elemental chromium (Cr) (P63/mmc), dilute-limit Si incorporation | ML-r²SCAN | solution energy relative to the elemental solute: -0.8 eV